ML estimates for materials that may not exist (not first-principles results).

At the ML-r2SCAN+rVV10 level, monoclinic BaYAuSe3(131) surface in C2/m shows a surface energy of 0.55 J/m².